Estimated by a model fitted to DFT

compound; theory; remark; work of separation W_sep [J m-2]
Bi (0001) on TiB (101); ML-predicted r2SCAN+rVV10; this method has passed no lab check, and failed one on pairs that react; 1.54
monoclinic Zn₂V₂O₇ (110) covered by cubic Ti₃InN (111); ML-predicted r2SCAN+rVV10; this method failed a lab check: work of separation; 3.01
cubic MgAg (110) covered by hexagonal Zn (0001); ML-predicted r2SCAN+rVV10; -; 1.64
tetragonal YSi₂ (001) covered by cubic TiIr₃ (111); ML-predicted r2SCAN+rVV10; -; 4.15
cubic NaCl (100) covered by cubic MgAu (100); ML-predicted r2SCAN+rVV10; this method failed a lab check: work of separation; 0.34
orthorhombic InGaN₂ (100) [wurtzite (11-20)] covered by cubic FeCo (110); ML-predicted r2SCAN+rVV10; this method failed a lab check: work of separation; 2.74
tetragonal OsAl₂ (001) covered by orthorhombic Ni₂Si (100); ML-predicted r2SCAN+rVV10; this method failed a lab check: work of separation; 4.17
tetragonal Cs₂HgO₂ (101) covered by orthorhombic TiGe₂ (010); ML-predicted r2SCAN+rVV10; this method failed a lab check: work of separation; 0.36
Fm-3m ScS(100) on F-43m GaAs(100); ML-predicted r2SCAN+rVV10; this method failed a lab check: work of separation; 0.84
cubic BN (100) covered by hexagonal Sr (101̄0); ML-predicted r2SCAN+rVV10; this method failed a lab check: work of separation; 2.83
cubic RuAl (110) covered by hexagonal V₂AlC (0001); ML-predicted r2SCAN+rVV10; -; 5.25
Pt (111) on B₂O₃ (011̄1); ML-predicted r2SCAN+rVV10; this method failed a lab check: a work of adhesion's change between two substrates; 0.4